KAl(CO₃)(OH)₂ (potassium aluminum carbonate hydroxide) [Imma, No. 74] by ML-DFT-r2SCAN → static relative permittivity 5.84
Ti (titanium) [P6₃/mmc, No. 194], dilute Ca solute by ML-DFT-r2SCAN → solution energy E_sol (elemental solute reference) 2.17 eV
GaAs₁₋ₓSbₓ (x = 0.625)/In₀.₃₇₅Ga₀.₆₂₅As₀.₉₃₇₅P₀.₀₆₂₅ heterostructure on a (001) InP substrate by ML-HSE06+SOC (remark: this method failed a lab check) → valence band offset (first layer relative to the second layer) 0.47 eV
In₀.₅Al₀.₅As₀.₀₆₂₅P₀.₉₃₇₅/GaAs₁₋ₓPₓ (x = 0.3125) heterostructure on a (110) AlAs substrate by ML-HSE06+SOC (remark: this method failed a lab check) → valence band offset (first layer relative to the second layer) -0.61 eV
GdHf₂Co₂Sn₆ [Pmm2, No. 25], (111)-oriented surface by ML-DFT-r2SCAN → surface energy γ 1.11 J m-2
Ti₄GeIr [C2/m, No. 12], (101)-oriented surface by ML-DFT-r2SCAN → surface energy γ 2.07 J m-2
Au2P3S [P21], (010) surface by ML-r2SCAN+rVV10 → surface energy γ 0.55 J m-2
Mg₂Pb₃O₈ [P4₃32, No. 212] by ML-r2SCAN0 → static relative permittivity 10.3
Zr₀.₈₂Al₀.₁₈O₀.₇₆₄N₀.₇₆₄ glass by ML-r2SCAN+rVV10 (remark: a learned potential made the glass) → density 5.25 g/cc
(Ga₂O₃)₀.₂₂₁(In₂O₃)₀.₂₀₇(SnO₂)₀.₄(ZnO)₀.₁₇₁ glass by ML-DFT-r2SCAN (remark: a learned potential made the glass) → static relative permittivity 14.3
LaNiAl₄ [Pmma, No. 51] by ML-DFT-PBEsol → estimated bandgap energy 0.00 eV
ZrN (100)/single-layer TiS₃ by ML-r2SCAN+rVV10 → work of separation without relaxation 2.78 J m-2
amorphous Al65Hf19Si16 oxide by ML-r2SCAN+rVV10 (remark: a learned potential made the glass) → tensile modulus 138 GPa
Ti₃Rh₃Ge₂Si [P6̄2m, No. 189] by ML-DFT-r2SCAN → plasma energy 2.59 eV
Sn₁₂Ge₂₇Si₃₄Se₂₇ glass by ML-r2SCAN+rVV10 (remark: a learned potential made the glass) → ΔE_form -0.04 eV per atom
CdSnSb₂ [Pna2₁, No. 33] by ML-DFT-r2SCAN → shear modulus 19.6 GPa
cubic PtAl (111)/tetragonal ZnGeP₂ (110) interface, coincidence cell 2 by ML-r2SCAN+rVV10 with HSE06 band edges (remark: this method failed a lab check) → n-type barrier height 1.20 eV
CsRbSb₃Se₆ [Cmcm, No. 63] by ML-r2SCAN+rVV10 → incompressibility 22.0 GPa
Nd₂MgGeSe₆ [C2/m, No. 12], (311̄)-oriented surface by ML-DFT-r2SCAN → surface energy γ 0.40 J m-2
SrBiO₂Br [Cmcm, No. 63], (131)-oriented surface by ML-DFT-r2SCAN → valence band maximum below the vacuum level 5.30 eV
ZrW2N4 [Pbcn] by ML-DFT-r2SCAN → conduction-band effective mass 0.69 m0
Tl₂MnSnSe₄ [I4̄2m, No. 121] by ML-DFT-r2SCAN → static relative permittivity 27.8
amorphous Sc₀.₆Zr₀.₄O₁.₇ in contact with InAlAs₂ by ML-r2SCAN with hybrid band edges (remark: a learned potential made the glass; this method failed a lab check) → conduction band offset (CBO, the insulator minus the semiconductor) 1.61 eV
amorphous Hf61La23Ta16 oxide by ML-r2SCAN+rVV10 (remark: a learned potential made the glass) → tensile modulus 120 GPa
C₅H₁₀N₂O₆ [Pm, No. 6] by ML-r2SCAN+rVV10 → shear modulus 9.3 GPa
orthorhombic FeSe₂ (101)/orthorhombic Rh₂O₃ (100) heterointerface by ML-r2SCAN+rVV10 with HSE06 band edges → valence band offset (film relative to the substrate) 0.34 eV
ordered Sb₂Se₂.₅S₀.₅ [P2₁/m, No. 11] by ML-r2SCAN+rVV10 → hole mass 0.79 m0
Ta₂C (tantalum hemicarbide) [P3̄m1, No. 164], Ta vacancy diffusion, path: the easiest by ML-r2SCAN on a learned potential's paths → migration barrier E_m 3.14 eV
Cmcm TiSi2(010) on P6/mmm SrPd5(10-10) by ML-r2SCAN+rVV10 (remark: this method failed a lab check) → work of separation 4.22 J m-2
MoLi₁₁B₄ [P1, No. 1] by ML-DFT-HSE06 → estimated bandgap energy 0.00 eV
Ga3WB7 [Cmcm], W and Ga on each other's sites, charge: 0 by ML-DFT-r2SCAN → total energy change on exchanging the positions of two nearby atoms 2.53 eV
Ce3HfO8 [C2/c] by ML-DFT-HSE06 → electronic dielectric constant 5.44